The (001) facet of monoclinic Mg3AuBi intermetallic (space group P21/m, No. 11) was studied in ML-r2SCAN, where its vacuum work function equals 3.82 eV.

Ruthenium vacancy migration in tetragonal RuAl2Sn4 intermetallic (space group I4/mmm, No. 139) (path: the easiest) was studied in ML-r²SCAN on a learned potential's paths, where its Em equals 2.21 eV.